Surrogate-model predictions

| compound | system | functional | binding energy (positive if they attract) (Fermi level at the conduction band's bottom) [eV] |
|---|---|---|---|
| monoclinic HfO2 | H interstitial and one Se atom in place of a host O atom on neighbouring sites | estimated HSE06 | 0.32 |